Crystal & Theory & Remark & Result \\
\hline
In$_{0.6875}$Al$_{0.3125}$As$_{0.5625}$P$_{0.4375}$/In$_{0.625}$Al$_{0.375}$P$_{0.5}$Sb$_{0.5}$ interface, pseudomorphic on GaAs(001) & ML-HSE06+SOC & this method failed a lab check & barrier height for holes going from In$_{0.6875}$Al$_{0.3125}$As$_{0.5625}$P$_{0.4375}$ to In$_{0.625}$Al$_{0.375}$P$_{0.5}$Sb$_{0.5}$ -0.7 eV \\
Ga$_{0.625}$Al$_{0.375}$As/ZnSe interface, pseudomorphic on GaAs(001) & ML-HSE06+SOC & this method failed a lab check & barrier height for holes going from Al$_{0.375}$Ga$_{0.625}$As to ZnSe 0.7 eV \\
Al$_{0.9375}$In$_{0.0625}$P/GaAs interface, pseudomorphic on GaSb(110) & ML-HSE06+SOC & this method failed a lab check & barrier height for holes going from In$_{0.0625}$Al$_{0.9375}$P to GaAs -0.7 eV \\
Ga$_{0.5625}$In$_{0.4375}$As/Ge interface, pseudomorphic on Ge(110) & ML-HSE06+SOC & this method failed a lab check & barrier height for holes going from In$_{0.4375}$Ga$_{0.5625}$As to Ge -0.3 eV \\
In$_{0.25}$Ga$_{0.75}$As$_{0.5625}$P$_{0.4375}$/ZnTe$_{0.375}$S$_{0.625}$ interface, pseudomorphic on InAs(001) & ML-HSE06+SOC & this method failed a lab check & barrier height for holes going from In$_{0.25}$Ga$_{0.75}$As$_{0.5625}$P$_{0.4375}$ to ZnS$_{0.625}$Te$_{0.375}$ 0.3 eV \\
In0.4375Ga0.5625As/GaAs0.3125Sb0.6875 on In0.5Al0.5As(001) & ML-HSE06+SOC & this method failed a lab check & barrier height for holes going from In$_{0.4375}$Ga$_{0.5625}$As to GaAs$_{0.3125}$Sb$_{0.6875}$ -0.6 eV \\
Mg$_{0.8125}$Cd$_{0.1875}$S/AlP$_{0.0625}$As$_{0.9375}$ interface, pseudomorphic on Hg$_{0.3125}$Mg$_{0.6875}$S(001) & ML-HSE06+SOC & this method failed a lab check & barrier height for holes going from Cd$_{0.1875}$Mg$_{0.8125}$S to AlAs$_{0.9375}$P$_{0.0625}$ -1.9 eV \\
In0.5625Ga0.4375As/In0.9375Ga0.0625As on InAs(001) & ML-HSE06+SOC & this method failed a lab check & barrier height for holes going from In$_{0.5625}$Ga$_{0.4375}$As to In$_{0.9375}$Ga$_{0.0625}$As 0.1 eV \\
InP/In$_{0.6875}$Ga$_{0.3125}$As$_{0.5}$P$_{0.5}$ interface, pseudomorphic on In$_{0.5}$Al$_{0.5}$As(001) & ML-HSE06+SOC & this method failed a lab check & barrier height for holes going from InP to In$_{0.6875}$Ga$_{0.3125}$As$_{0.5}$P$_{0.5}$ -0.3 eV \\
Ge$_{0.34375}$Si$_{0.65625}$/Ge$_{0.03125}$Si$_{0.96875}$ interface, pseudomorphic on In$_{0.125}$Al$_{0.875}$As(110) & ML-HSE06+SOC & this method failed a lab check & barrier height for holes going from Si$_{0.65625}$Ge$_{0.34375}$ to Si$_{0.96875}$Ge$_{0.03125}$ 0.2 eV \\
Ge/Ge$_{0.34375}$Si$_{0.65625}$ interface, pseudomorphic on GaP$_{0.9375}$Sb$_{0.0625}$(001) & ML-HSE06+SOC & this method failed a lab check & barrier height for holes going from Ge to Si$_{0.65625}$Ge$_{0.34375}$ 0.7 eV \\
AlSb$_{0.1875}$As$_{0.8125}$/In$_{0.0625}$Ga$_{0.9375}$As$_{0.6875}$P$_{0.3125}$ interface, pseudomorphic on Si$_{0.3125}$Ge$_{0.6875}$(001) & ML-HSE06+SOC & this method failed a lab check & barrier height for holes going from AlAs$_{0.8125}$Sb$_{0.1875}$ to In$_{0.0625}$Ga$_{0.9375}$As$_{0.6875}$P$_{0.3125}$ 0.0 eV \\
GaSb$_{0.3125}$As$_{0.6875}$/In$_{0.125}$Ga$_{0.875}$As$_{0.8125}$P$_{0.1875}$ interface, pseudomorphic on In$_{0.5625}$Al$_{0.4375}$P(001) & ML-HSE06+SOC & this method failed a lab check & barrier height for holes going from GaAs$_{0.6875}$Sb$_{0.3125}$ to In$_{0.125}$Ga$_{0.875}$As$_{0.8125}$P$_{0.1875}$ 0.5 eV \\
In$_{0.5}$Ga$_{0.5}$As$_{0.375}$P$_{0.625}$/Ga$_{0.9375}$Al$_{0.0625}$As interface, pseudomorphic on In$_{0.6875}$Ga$_{0.3125}$P(001) & ML-HSE06+SOC & this method failed a lab check & barrier height for holes going from In$_{0.5}$Ga$_{0.5}$As$_{0.375}$P$_{0.625}$ to Al$_{0.0625}$Ga$_{0.9375}$As -0.3 eV \\
In0.25Ga0.75As0.625P0.375/GaAs0.6875P0.3125 on GaAs0.75P0.25(001) & ML-HSE06+SOC & this method failed a lab check & barrier height for holes going from In$_{0.25}$Ga$_{0.75}$As$_{0.625}$P$_{0.375}$ to GaAs$_{0.6875}$P$_{0.3125}$ 0.1 eV \\
AlAs$_{0.1875}$P$_{0.3125}$Sb$_{0.5}$/Al$_{0.25}$Ga$_{0.75}$As$_{0.5}$P$_{0.5}$ interface, pseudomorphic on InAs(110) & ML-HSE06+SOC & this method failed a lab check & barrier height for holes going from AlAs$_{0.1875}$P$_{0.3125}$Sb$_{0.5}$ to Al$_{0.25}$Ga$_{0.75}$As$_{0.5}$P$_{0.5}$ -0.1 eV \\